{"formula": "MgGa2Cu17Ag2", "sg": "I-4m2, No. 119", "xc": "ML-DFT (r2SCAN)", "plasma frequency [eV]": 6.73}
{"formula": "Al3Sc(111) on top of Na2O(110)", "xc": "ML-r2SCAN+rVV10 with HSE06 band edges", "electron barrier [eV]": 0.12}